Estimates, from a fitted model

For each compound: ML-estimated thermal conductivity [W/(m K)]; ML-estimated formation enthalpy [eV per atom]; ML-estimated shear modulus [GPa]; ML-estimated linear thermal expansion coefficient [ppm/K]; ML-estimated volume modulus [GPa]
Ba$_{0.47}$Sr$_{0.53}$F$_{2}$ 3.55, -4.20, 28.7, 20.2, 60
GdMg$_{4}$B$_{3}$O$_{10}$ 3.36, -3.12, 67, 7.5, 140
RbC$_{2}$I$_{9}$ 0.75, 0.06, 4.19, 36.7, 8
Yb4ZnSb2S12 1.04, -1.32, 23.8, 11.9, 51
Al$_{12}$Fe$_{4}$Ca 10.6, -0.29, 70, 13.8, 110
Fe4SmSi12 6.8, -0.35, 112, 10.0, 150
RhHoRb$_{3}$F$_{9}$ 1.05, -3.12, 21.8, 24.1, 42
Al$_{5}$Sm$_{3}$O$_{12}$ 8.3, -3.65, 106, 7.4, 180
ErAgRb$_{2}$F$_{6}$ 0.99, -3.15, 18.3, 19.1, 47
FePdZr 12.5, -0.48, 56, 10.9, 150
LaNiP 8.1, -1.25, 45.7, 12.6, 100
NdSbO4 4.78, -2.66, 63, 7.7, 140
SrSe$_{3}$ 1.16, -1.15, 21.6, 17.2, 37
Sn$_{0.1}$Ge$_{0.9}$Bi$_{2}$Te$_{4}$ 0.73, -0.22, 19.3, 19.0, 35
BiCs$_{3}$Se$_{3}$ 0.446, -1.11, 6.7, 29.3, 13
tetragonal SnCd$_{2}$GeAs$_{4}$ [I-4, #82] 4.23, -0.13, 27.5, 5.9, 64
Sn$_{2}$Mn$_{3}$S$_{6}$ 1.69, -0.78, 25.7, 13.0, 44
CuBF$_{5}$ 2.74, -2.54, 16.3, 19.5, 21
KAgTe 1.03, -0.70, 14.0, 27.5, 26
Ru4EuAs12 3.37, -0.47, 70, 9.4, 130
Nb$_{4.3}$Ta$_{0.7}$GaSb$_{2}$ 10.6, -0.40, 83, 8.8, 160
cubic palladium triphosphide [Im-3, #204] 9.5, -0.34, 58, 8.5, 120
Ta$_{5}$Te$_{4}$ 3.69, -0.35, 32.5, 11.7, 63
Ag$_{3}$SbSe$_{3}$ 0.258, -0.18, 6.8, 17.1, 26
Ti$_{3}$Ca$_{3}$P$_{2}$O$_{14}$ 2.58, -3.21, 57, 8.3, 110
Ge$_{2}$Te 3.89, -0.07, 20.2, 15.0, 36
In6Se 13.8, -0.16, 15.7, 19.4, 37
Mg$_{2}$P$_{7}$Rh$_{12}$ 7.1, -0.77, 59, 10.6, 190
Nd3Ti6Se14 0.88, -1.58, 34.1, 14.8, 71
Zr$_{0.9}$Y$_{0.1}$O$_{1.926}$ 2.93, -3.80, 83, 9.0, 180
Sr$_{0.66}$Ca$_{0.34}$RuO$_{3}$ 3.40, -2.07, 66, 10.1, 180
AgCd$_{2}$AlTm$_{4}$S$_{10}$ 1.15, -1.63, 28.8, 9.2, 73